Estimates for ideal, clean interfaces

## Ti2InN(10-10)/TaB(010)
surrogate r2SCAN+rVV10 results
work of separation: 2.68 J/m²